Formula & Symmetry & Case & Theory & Result \\
\hline
NaTcO4 & I41/a & at 300 K & ML-r2SCAN meta-GGA & lattice thermal conductivity without isotope scattering 1.02 W/(m·K) \\
TiSi6Bi5 & I4/m & (001) surface & ML-RPBE & Ead of H using RPBE 0.16 eV \\